crystal & theory & remark & modulus of elasticity [GPa] \\
\hline
amorphous silicon-boron-nitrogen-hydrogen (18 at.% Si, 50 at.% B, 24 at.% N and 8 at.% H, 2.604 g/cc) & ML-r²SCAN+rVV10 & a learned potential made the glass & 251 \\